Surrogate-model predictions

ML-estimated r²SCAN+rVV10 run on delafossite PtCoO2(01-12)/monoclinic Ni5Ge3(100) finished: work of separation = 2.4 J/m²
ML-estimated r²SCAN+rVV10 run on Rh(111)/Sn-terminated Zr2SnC(0001) (remark: this method has passed no lab check, and failed one on pairs that react) finished: work of separation = 3.8 J/m²
ML-estimated r²SCAN+rVV10 run on orthorhombic Pd2B(110)/tetragonal PbTiO3(100) (remark: this method failed a lab check: work of separation) finished: work of separation = 1.2 J/m²
ML-estimated r²SCAN+rVV10 run on tetragonal Hf2Si(101)/tetragonal Dy2O2Te(103) (remark: this method failed a lab check: work of separation) finished: work of separation = 1.8 J/m²
ML-estimated r²SCAN+rVV10 run on cubic LuS(100)/tetragonal Sr3Ti2O7(001) (remark: this method failed a lab check: work of separation) finished: work of separation = 2.1 J/m²
ML-estimated r²SCAN+rVV10 run on cubic Mo3Ge(100)/cubic LaRu2(100) finished: work of separation = 4.2 J/m²
ML-estimated r²SCAN+rVV10 run on Pnma PtSi(100) on P-3m1 ThCu2P2(10-11) (remark: this method failed a lab check: work of separation) finished: work of separation = 1.9 J/m²
ML-estimated r²SCAN+rVV10 run on B27-TiB(001)/cubic ZnGa2O4(100) (remark: this method failed a lab check: work of separation) finished: work of separation = 4.6 J/m²
ML-estimated r²SCAN+rVV10 run on P4/nmm ZrSiS(001) on Fm-3m YH2(111) finished: work of separation = 1.2 J/m²
ML-estimated r²SCAN+rVV10 run on P21/m ZrS3(001) on P4/mbm RbAlF4(001) finished: work of separation = 0.1 J/m²
ML-estimated r²SCAN+rVV10 run on MAX-phase V2GaC(0001)/CsCl-type NdZn(110) finished: work of separation = 3.2 J/m²
ML-estimated r²SCAN+rVV10 run on cubic LaRu2(111)/hexagonal Nb5N6(0001) finished: work of separation = 4.1 J/m²